Crystal; Symmetry; Functional; Imaginary part of the interband dielectric function at 1 eV
Mg1 Pt3 Sn4 Sr2; No. 115; ML-r²SCAN; 21.9